| formula | space group | method | remark | maximum zone-center phonon frequency (no LO-TO splitting) [cm-1] |
|---|---|---|---|---|
| Sc6CuAl3 | P21/m | ML-DFT (r2SCAN) | without LO-TO splitting | 311 |